# Neural-network predictions for possibly hypothetical materials

crystal  symmetry  case  functional  remark  result
Zr$_{7}$SnO$_{16}$  P$\bar{1}$  substitutional aluminum on the zirconium site (Al$_{\mathrm{Zr}}$), in the growth limit that most favours this defect  ML-r²SCAN with HSE06 band edges  further charges may be stable  E$_{form}$ (E$_{F}$ at midgap) 1.22 eV
ZnAs2  P43212  Si on As's site, in the growth that favours it most  ML-r²SCAN with HSE06 band edges  further charges may be stable  E$_{form}$ (E$_{F}$ at midgap) 1.07 eV
Cd$_{5}$Ni$_{4}$Sn$_{2}$Se$_{8}$S$_{3}$  P$\bar{1}$  chlorine interstitial (Cl$_{\mathrm{i}}$)  an ML model of the study of a defect (r²SCAN+rVV10, against HSE06's band edges)  further charges may be stable  defect formation energy for a midgap Fermi level, minimized over the allowed atomic chemical potentials 1.41 eV
Ca4GeP4  P42/nmc  Cr on Ge's site, in the growth that favours it most  ML-r²SCAN with HSE06 band edges  further charges may be stable  E$_{form}$ (E$_{F}$ at midgap) 0.30 eV